Surrogate-model predictions (not first-principles results)

1. As4B4CdS [R3m, #160], absolute temperature 300 K: ML-r2SCAN meta-GGA phonon thermal conductivity of the isotopically pure crystal 27 W/(m·K)
2. Ag(100)/1L-ZrS2: ML-r2SCAN+rVV10 work per unit area to rigidly separate the interface 0.9 J m-2
3. HfNiB4 [Pbam], (001) surface: ML-r2SCAN meta-GGA surface formation energy 2.3 J m-2
4. amorphous Ni-Si-B (17 at.% Si and 12 at.% B, balance Ni): ML-r2SCAN meta-GGA (remark: a learned potential made the glass; the modulus is about 15% above a fully relaxed glass's) Young's modulus of elasticity 133 GPa
5. monoclinic Ba2TiO4(010) on top of tetragonal CuAlSe2(101): ML-r2SCAN+rVV10 with HSE06 band edges valence band discontinuity ΔEv (positive if higher in Ba2TiO4) -1.6 eV
6. F11NaZnZr2 [P-1, #2]: ML-r2SCAN meta-GGA (remark: without LO-TO splitting) highest-frequency Γ mode without LO–TO splitting 627 cm^-1
7. AuS2Sr [Fdd2, #43]: ML-r2SCAN meta-GGA formation energy per atom -1.2 eV per atom
8. Tl(0001)/1L-MoSe2: ML-r2SCAN+rVV10 work per unit area to rigidly separate the interface 0.5 J m-2
9. amorphous tungsten zinc germanium silicon oxide (Zn/(W+Zn+Ge+Si) = 0.35, Ge/(W+Zn+Ge+Si) = 0.16, Si/(W+Zn+Ge+Si) = 0.08): ML-r2SCAN with HSE06's shift (remark: a learned potential made the glass; this method failed a lab check) estimated Tauc band gap 4.3 eV
10. AlO0.91N0.39 gate dielectric on 4H-SiC: ML-r2SCAN with hybrid band edges (remark: a learned potential made the glass; this method failed a lab check) electron barrier height 0.6 eV
11. orthorhombic NiGe(001) on tetragonal ZnF2(100): ML-r2SCAN+rVV10 with HSE06 band edges (remark: this method failed a lab check) ΦBn 1.3 eV
12. AlKTe2 [I-42d, #122], Al-on-Te antisite defect (Al_Te), growth conditions giving the lowest defect formation energy: ML-r2SCAN+rVV10 with HSE06 band edges (remark: further charges may be stable) defect formation enthalpy with the Fermi energy at midgap 2.7 eV
13. MgNP [C2, #5]: ML-r2SCAN meta-GGA static εr 10
14. bismuth disulfide [C2/m, #12], S monovacancy (V_S), growth conditions giving the lowest defect formation energy: ML-r2SCAN+rVV10 with HSE06 band edges (remark: further charges may be stable) defect formation enthalpy with the Fermi energy at midgap 0.6 eV
15. Be3Os2Pa4Ru9 [C2/c, #15]: ML-r2SCAN meta-GGA G 72 GPa
16. amorphous Zr-Si-Ti (30 at.% Si and 11 at.% Ti, balance Zr): ML-r2SCAN meta-GGA (remark: a learned potential made the glass; the modulus is about 15% above a fully relaxed glass's) Young's modulus of elasticity 122 GPa
17. amorphous titanium zirconium niobium oxide (Zr/(Ti+Zr+Nb) = 0.33, Nb/(Ti+Zr+Nb) = 0.13): ML-r2SCAN meta-GGA (remark: a learned potential made the glass) static dielectric constant ε0 27
18. La8Fe4Zr4GeCP2N12 [Pmm2], (111) surface: ML-r2SCAN meta-GGA surface formation energy 1.3 J m-2
19. Au4HLa4O12 [P1, #1]: ML-r2SCAN meta-GGA (remark: without LO-TO splitting) highest-frequency Γ mode without LO–TO splitting 2242 cm^-1
20. ordered Mg0.75Cd0.25Te [P-43m, #215], Mg-site Li (Li_Mg): ML-HSE06 hybrid DFT (remark: further charges may be stable) ε(0/1−) − Ev 0.4 eV
21. C5Hf3KZr [R3m, #160], (0001) surface plane: ML-r2SCAN meta-GGA surface formation energy 0.4 J m-2
22. junction between β-(InxGa1−x)2O3 (x = 0.125) and β-(AlxIn1−x)2O3 (x = 0.75) on β-Al0.75Ga1.25O3(010): an ML model of a dielectric-dependent hybrid + SOC (remark: this method failed a lab check) valence band discontinuity ΔEv (positive if higher in β-In0.25Ga1.75O3) 0.2 eV
23. Al3EuNaO5Ti6 [P2/m, #10], (001) surface plane: ML-r2SCAN meta-GGA work function 2.1 eV
24. Ag7In5 [Imma]: ML-r2SCAN meta-GGA free-carrier plasma frequency 6.0 eV
25. O32Sn11Ti4W [Fmm2, #42], Sn diffusion via vacancies, ion charge: 2, path: the easiest: ML-HSE06 on a learned potential's paths activation barrier for hopping 2.5 eV
26. film of RhBi2 on Ge(001): ML-r2SCAN with HSE06 band edges (remark: this method failed a lab check) ΦBn 0.6 eV
27. Cu2Ga5La [Immm, #71]: ML-r2SCAN meta-GGA bulk elastic modulus 88 GPa
28. ordered BeSnAs1.5P0.5 [C2, #5], Sn-site Ga (Ga_Sn): ML-r2SCAN with HSE06 band edges (remark: further charges may be stable) ε(1+/0) − Ev 0.0 eV
29. amorphous silicon aluminum yttrium oxide (Al/(Si+Al+Y) = 0.3, Y/(Si+Al+Y) = 0.05): ML-r2SCAN meta-GGA (remark: a learned potential made the glass) estimated bandgap with tail states 4.7 eV
30. Cr2MnFe3 [R-3m]: ML-r2SCAN meta-GGA bulk elastic modulus 121 GPa
31. Li2H6C6N7ClO8 [Cm, #8]: ML-r2SCAN+rVV10 effective mass of holes 11 m_e
32. In8S4Sc21Se28Tb3 [P2/m, #10], (100) surface plane: ML-r2SCAN+rVV10 work function 3.8 eV